Ba2GeO4 in Cmc21, at 300 K by ML-r2SCAN meta-GGA => isotopically pure lattice thermal conductivity 1.49 W/(m K)
AsRhTe in Pca21, orthorhombic by ML-r2SCAN meta-GGA => mean lattice thermal conductivity with one isotope of each element at 300 K by the Boltzmann equation in r2SCAN 17.9 W/(m K)